According to ML-DFT-r2SCAN, cerium zirconate in Fd3̄m has a compression modulus of 166 GPa.
At the ML-DFT-r2SCAN level, glassy 32.5La₂O₃–26.2Al₂O₃–41.3SiO₂ (mol%) (remark: a learned potential made the glass) shows a predicted E_g including tail states of 4.35 eV.
At the ML-DFT-HSE06 level, Ni(CH₃O₂N₂)₂·2H₂O in C2/c shows a predicted E_gap of 5.41 eV.
According to ML-DFT-r2SCAN, a-SiO₂/a-HfO₂ (oxide layer: 75% W + 25% Yb) (remark: a learned potential made the glass; this method failed a lab check; the HfO2 is largely crystalline) has a V_th shift of -0.144 V.